Machine-learning estimates, not calculations

Q: What does ML-estimated r²SCAN+rVV10 give for Pnna GeAsSe(001) on Fd-3m Y2Ti2O7(100)?
A: The work of separation is 0.3 J/m2.

Task: estimate the ML-estimated r²SCAN+rVV10 result for Ni₃Si(110) on Mg(101̄0).
Answer: work of separation 3.2 J/m2

Task: estimate the ML-estimated r²SCAN+rVV10 result for Im-3m K(110) on Cmcm DyCl3(010) (remark: this method failed a lab check: work of separation).
Answer: work of separation 0.7 J/m2

Task: estimate the ML-estimated r²SCAN+rVV10 result for Ta₂Si(101) on NiSi(001).
Answer: work of separation 3.8 J/m2

Q: What does ML-estimated r²SCAN+rVV10 give for Pm-3n Nb3Ge(100) on Cmcm CsCuO(100) (remark: this method failed a lab check: work of separation)?
A: The work of separation is 1.5 J/m2.

Q: What does ML-estimated r²SCAN+rVV10 give for Bi₂Sn₂O₇(110) on InGaSb₂(100) [zincblende (110)]?
A: The work of separation is 0.7 J/m2.

Q: What does ML-estimated r²SCAN+rVV10 give for litharge-type SnO(001) with a Ni(001) overlayer (remark: this method failed a lab check: a work of adhesion's change between two substrates)?
A: The work of separation is 2.1 J/m2.

Q: What does ML-estimated r²SCAN+rVV10 give for LaRu₂(110) on YFeO₃(001) (remark: this method failed a lab check: work of separation)?
A: The work of separation is 2.6 J/m2.

Task: estimate the ML-estimated r²SCAN+rVV10 result for Ti₃AlC(100) on LaMg₂(100).
Answer: work of separation 2 J/m2

Task: estimate the ML-estimated r²SCAN+rVV10 result for DyH₂(111) on SrCuAs(0001) (remark: this method failed a lab check: work of separation).
Answer: work of separation 0.8 J/m2

Task: estimate the ML-estimated r²SCAN+rVV10 result for Ag(111) on Ti₂N(110).
Answer: work of separation 2.8 J/m2

Q: What does ML-estimated r²SCAN+rVV10 give for Ba₃GeO(010) on Cu₂CdSnS₄(001)?
A: The work of separation is 1.2 J/m2.

Q: What does ML-estimated r²SCAN+rVV10 give for LaH₂(111) on RuO₂(110)?
A: The work of separation is 4.2 J/m2.

Q: What does ML-estimated r²SCAN+rVV10 give for TiO(001) on Ag₂F(011̄1)?
A: The work of separation is 3 J/m2.

Q: What does ML-estimated r²SCAN+rVV10 give for VIr₃(110) on HfIr₃(100)?
A: The work of separation is 6.2 J/m2.

Task: estimate the ML-estimated r²SCAN+rVV10 result for I-42d CuGaTe2(110) on I41/a CaZnF4(101).
Answer: work of separation 0.5 J/m2